A fitted model's guesses for possibly hypothetical materials (not calculations).

[ML-r2SCAN+rVV10 with HSE06 band edges] BaO(100) [Fm-3m]/SrF2(111) [Fm-3m] heterointerface: valence-band edge of BaO above that of SrF2 = 4.96 eV
[ML-r2SCAN+rVV10 with HSE06 band edges] HoAuSn(100) [F-43m]/CsAuCl3(112) [I4/mmm] heterointerface (remark: 4f levels left out): valence-band edge of HoAuSn above that of CsAuCl3 = 1.04 eV
[ML-r2SCAN+rVV10 with HSE06 band edges] BaO2(001) [I4/mmm]/PdP2O6(210) [Pmna] heterointerface: valence-band edge of BaO2 above that of PdP2O6 = 0.98 eV
[ML-r2SCAN+rVV10 with HSE06 band edges] SrSe(100) [Fm-3m]/MoS2(0001) [R3m] heterointerface: valence-band edge of SrSe above that of MoS2 = 0.52 eV
[ML-r2SCAN+rVV10 with HSE06 band edges] Sr2ZnN2(001) [I4/mmm]/BaS(100) [Fm-3m] heterointerface: valence-band edge of Sr2ZnN2 above that of BaS = 1.48 eV
[ML-r2SCAN+rVV10 with HSE06 band edges] MgB4(101) [Pnma]/GeTe(11-20) [R3m] heterointerface: valence-band edge of MgB4 above that of GeTe = 0.37 eV
[ML-r2SCAN+rVV10 with HSE06 band edges] P4/nmm NdOCl(001) on F-43m CdS(100) (remark: 4f levels left out): valence-band edge of NdOCl above that of CdS = -1.65 eV
[ML-r2SCAN+rVV10 with HSE06 band edges] ScTaO4(110) [P2/c]/ZrS3(001) [P2_1/m] heterointerface: valence-band edge of ScTaO4 above that of ZrS3 = -1.07 eV
[ML-r2SCAN+rVV10 with HSE06 band edges] CdSnAs2(101) [I-42d]/InF3(0001) [R-3c] heterointerface: valence-band edge of CdSnAs2 above that of InF3 = 5.21 eV
[ML-r2SCAN+rVV10 with HSE06 band edges] F-43m GaAs(110) on Fd-3m Si(111), fit 3: valence-band edge of GaAs above that of Si = -0.16 eV
[ML-r2SCAN+rVV10 with HSE06 band edges] Y3TaO7(110) [C222_1]/Al2O3(0001) [R-3c] heterointerface: valence-band edge of Y3TaO7 above that of Al2O3 = 0.74 eV
[ML-r2SCAN+rVV10 with HSE06 band edges] RbSmO2(0001) [R-3m]/LaBO3(011) [Pnma] heterointerface (remark: 4f levels left out): valence-band edge of RbSmO2 above that of LaBO3 = 2.35 eV
[ML-r2SCAN+rVV10 with HSE06 band edges] ZrO2(101) [P4_2/nmc]/KAgO(110) [I4/mmm] heterointerface: valence-band edge of ZrO2 above that of KAgO = -1.08 eV
[ML-r2SCAN+rVV10 with HSE06 band edges] Pnma MoO3(100) on Ibam SiSe2(100): valence-band edge of MoO3 above that of SiSe2 = -2.46 eV
[ML-r2SCAN+rVV10 with HSE06 band edges] La2O3(01-11) [P-3m1]/RuGa2(001) [Fddd] heterointerface, fit 2: valence-band edge of La2O3 above that of RuGa2 = -3.26 eV
[ML-r2SCAN+rVV10 with HSE06 band edges] MgBr2(0001) [P-3m1]/Ba2ZnO3(010) [C2/c] heterointerface, fit 2: valence-band edge of MgBr2 above that of Ba2ZnO3 = -4.13 eV
[ML-r2SCAN+rVV10 with HSE06 band edges] GeS(100) [Pnma]/AlAs(100) [F-43m] heterointerface: valence-band edge of GeS above that of AlAs = -0.17 eV
[ML-r2SCAN+rVV10 with HSE06 band edges] ZnGa2Te4(100) [I-4]/CaF2(110) [P4_2/mnm] heterointerface: valence-band edge of ZnGa2Te4 above that of CaF2 = 4.68 eV
[ML-r2SCAN+rVV10 with HSE06 band edges] CsAgO(101) [I4/m]/CuInS2(110) [I-42d] heterointerface: valence-band edge of CsAgO above that of CuInS2 = -0.27 eV
[ML-r2SCAN+rVV10 with HSE06 band edges] Sc2S3(001) [Fddd]/GaAs(111)B [F-43m] heterointerface: valence-band edge of Sc2S3 above that of GaAs = -1.39 eV
[ML-r2SCAN+rVV10 with HSE06 band edges] NaScO2(0001) [R-3m]/PbTe(100) [Fm-3m] heterointerface: valence-band edge of NaScO2 above that of PbTe = 0.06 eV
[ML-r2SCAN+rVV10 with HSE06 band edges] Fm-3m Mg2Si(110) on R-3c InBO3(10-14): valence-band edge of Mg2Si above that of InBO3 = 4.03 eV
[ML-r2SCAN+rVV10 with HSE06 band edges] Sb2Te3(0001) [R-3m]/GeSe(100) [Pnma] heterointerface, fit 2: valence-band edge of Sb2Te3 above that of GeSe = 0.12 eV
[ML-r2SCAN+rVV10 with HSE06 band edges] I4/mmm Sm2O2Te(101) on F-43m ZnS(100) (remark: 4f levels left out): valence-band edge of Sm2O2Te above that of ZnS = 1.06 eV
[ML-r2SCAN+rVV10 with HSE06 band edges] AlGaN2(010) [Pmc2_1] [wurtzite (10-10)]/Si2N2O(010) [Cmc2_1] heterointerface: valence-band edge of AlGaN2 above that of Si2N2O = 0.05 eV
[ML-r2SCAN+rVV10 with HSE06 band edges] Ca3SnO(110) [Pm-3m]/ScAlN2(010) [Pmc2_1] [wurtzite (10-10)] heterointerface: valence-band edge of Ca3SnO above that of ScAlN2 = 3.09 eV
[ML-r2SCAN+rVV10 with HSE06 band edges] HgCdTe2(100) [P-4m2] [zincblende (110)]/CdSnAs2(110) [I-42d] heterointerface: valence-band edge of HgCdTe2 above that of CdSnAs2 = -0.10 eV
[ML-r2SCAN+rVV10 with HSE06 band edges] Cu2CdSiSe4(010) [Pmn2_1]/ZnSb2O6(101) [P4_2/mnm] heterointerface: valence-band edge of Cu2CdSiSe4 above that of ZnSb2O6 = 2.43 eV
[ML-r2SCAN+rVV10 with HSE06 band edges] R-3m LiCoO2(0001) on P63/mmc WSe2(0001): valence-band edge of LiCoO2 above that of WSe2 = -0.51 eV
[ML-r2SCAN+rVV10 with HSE06 band edges] Sb2S3(100) [Pnma]/Bi2Al4O9(010) [Pbam] heterointerface, fit 3: valence-band edge of Sb2S3 above that of Bi2Al4O9 = 1.26 eV
[ML-r2SCAN+rVV10 with HSE06 band edges] AlInN2(100) [Pmc2_1] [wurtzite (11-20)]/Ca4Sb2O(001) [I4/mmm] heterointerface, fit 2: valence-band edge of AlInN2 above that of Ca4Sb2O = -1.75 eV
[ML-r2SCAN+rVV10 with HSE06 band edges] Cmcm CaSO4(010) on P63/mmc InSe(0001): valence-band edge of CaSO4 above that of InSe = -2.86 eV